Output of a DFT surrogate for materials that may not exist (not first-principles results):

[ML-r²SCAN+rVV10] Y₂Si₂O₇(110) with a Pt(100) overlayer (remark: this method failed a lab check): work of separation (WoS) = 1.21 J/m2
[ML-r²SCAN+rVV10] Mg₃O₈V₂ in R3̄m, T = 300 K: isotopically pure lattice thermal conductivity = 10.5 W/m·K
[ML-DFT-r2SCAN] amorphous Si45La30Al25 oxynitride with 40% N (remark: a learned potential made the glass): ΔE_form = -2.45 eV/atom
[ML-DFT-HSE06] ordered Mg₀.₅Cd₀.₅O in Cm, Li substituting for Cd (remark: further charges may be stable): (1+/0) defect level above the top of the valence band = 0.34 eV
[ML-r²SCAN+rVV10 with HSE06 band edges] hexagonal MoS₂(0001) on a Sr₃GeO(010) substrate: Ev(MoS₂) - Ev(Sr₃GeO) = -1.11 eV
[ML-r²SCAN+U] Ge₂O₇PRa in I4/mmm: average electron effective mass = 0.71 m_0
[ML-DFT-HSE06] Cd2TeSe in P-4m2, F on Se's site (remark: further charges may be stable): (1+/0) defect level above the top of the valence band = 1.35 eV
[ML-DFT-HSE06] Be₃S₂Se₄Zn₃ in I4̄2d, vacant Se site (remark: further charges may be stable): (0/1-) defect level above the top of the valence band = 2.83 eV
[ML-r²SCAN+rVV10] (331) HgTeTh₂ surface in Fm3̄m: electron work function = 3.46 eV
[ML-DFT-r2SCAN] AlO₉Ta₃ in P2₁/m: E_form = -3.07 eV/atom
[ML-DFT-r2SCAN] ZnGe3 in P63/mmc, (10-13) surface: surface formation energy = 0.60 J/m2
[ML-DFT-HSE06] PbBi2O5 in Pnma, (012) surface, from the bulk band edges: E_vac − E_VBM = 6.29 eV
[ML-HSE06+SOC] InAs₁₋ₓPₓ (x = 0.25)/MgS₀.₅₆₂₅Se₀.₃₁₂₅Te₀.₁₂₅ heterojunction, coherently strained to (001)-oriented GaSb (remark: this method failed a lab check): Ec(MgS₀.₅₆₂₅Se₀.₃₁₂₅Te₀.₁₂₅) - Ec(InAs₀.₇₅P₀.₂₅) = 1.32 eV
[ML-DFT-r2SCAN] LuN₃Zr₂ in Immm: incompressibility = 241 GPa
[ML-DFT-r2SCAN] Gd₂O₁₄STe₄ in P1̄: hole mass = 6.4 m_0
[ML-r²SCAN+U and HSE06] F₄RbSn in C2/c: ε_inf = 2.29
[ML-r²SCAN+rVV10 with HSE06 band edges] Ir(111) on top of KErS₂(0001) (remark: this method failed a lab check; 4f levels left out): electron barrier height = 2.99 eV
[ML-DFT-r2SCAN] SrTh₃ in C2/m: incompressibility = 32.3 GPa
[ML-r²SCAN with HSE06's shift] amorphous Ge57Si21Ta17Zr5 oxide (remark: a learned potential made the glass; this method failed a lab check): predicted Tauc bandgap Eg = 5.29 eV
[ML-DFT-r2SCAN] Ca4MnTe4N in C2/m: shear modulus of elasticity = 20.1 GPa
[ML-r²SCAN+rVV10] Ag₃Bi₃Ca₂MnTe₁₁Y in P4/nmm: predicted energy gap = 0.00 eV
[ML-DFT-r2SCAN] CaInRh₂ in Fm3̄m: plasma frequency = 4.95 eV
[ML-r²SCAN+rVV10] AsBi₁₁Cd₉ in C2/m: incompressibility = 45.2 GPa
[ML-DFT-r2SCAN] AuBa₂Ga₇ in P4̄m2: shear modulus of elasticity = 28.7 GPa
[ML-DFT-r2SCAN] BaGe₂Pd₉ in I4₁/amd: E_form = -0.48 eV/atom
[ML-DFT-r2SCAN] (310) F₄Li₂Pd surface in Fd3̄m: E_vac − E_VBM = 6.25 eV
[ML-DFT-r2SCAN] Ir₂Sc₃Zn in P4/mmm: E_form = -0.90 eV/atom
[ML-r²SCAN+rVV10 with HSE06 band edges] Cd(0001) deposited on CuAlO₂(011̄2): electron barrier height = 1.32 eV
[ML-GW (G0W0 from r²SCAN)] BeMgSe₂ in Pbcn: predicted energy gap = 4.65 eV
[ML-r²SCAN+rVV10] Hf2Sc17C4N27 in C2: E_form = -1.64 eV/atom
[an ML model of a dielectric-dependent hybrid+SOC] LaAlₓSc₁₋ₓO₃ (x = 0.25)/YLuO₃ heterojunction, coherently strained to (001)-oriented BiAl₀.₂₅Sc₀.₇₅O₃ (remark: this method failed a lab check): Ec(YLuO₃) - Ec(LaAl₀.₂₅Sc₀.₇₅O₃) = 0.41 eV
[ML-DFT-r2SCAN] AcH₈Sr₃ in Pm3̄m: E_form = -0.59 eV/atom